Formula	Symmetry	Theory	Mean electron mass [m_e]
H15C17IO2	No. 82	ML-r2SCAN+rVV10	7
Gd1 K3 Mo3 O12	No. 51	ML-DFT (r2SCAN)	4